Here, Al4SiSn4 has an ML-estimated volume modulus of 52 gigapascals.
Thanks — so Al6CrO12 has an ML-estimated static dielectric constant of 13, right?
The ML-estimated thermal conductivity of AgF0.4Cl0.6 has a value of 0.0256 W/(cm K).
Re: ML-estimated Debye temperature of TmGaRu
It's 287 K.
Among its properties, Sr4In2Te2Se5 (space group No. 127) has an ML-estimated out-of-plane lattice constant of 10.04 ångströms.
The room-temperature ML-estimated band gap of KTl2Se6 is 1.98 electron volts.
Caption: KTbP2Te6 unit cell. ML-estimated band gap: 1.33 eV.
The ML-estimated bulk modulus of Hf3Ni2O is 162 GPa (room temperature).
In the case of TiCoAs, the room-temperature ML-estimated Debye θ is 464 K.
Under ambient conditions, PtP2S4.8Se1.2 has an ML-estimated bandgap of 3.9 eV.
One useful number: VInPd has an ML-estimated melting temperature T_m of 1400 kelvin.
Slide 4: Pb0.06Si0.94 at a glance
ML-estimated direct bandgap: 0.79 electron volts
Zn0.93Ba0.07Se displays an ML-estimated thermal conductivity of 35.3 W/(m K).
Specification: ML-estimated bulk modulus of Ga5Er9CdS22, 72 gigapascals
The ML-estimated hardness of In2BiSe4 is usually quoted as 132 HV.
In ZrMn (space group Pm-3m) the ML-estimated formation enthalpy is -0.20 eV per atom at room temperature.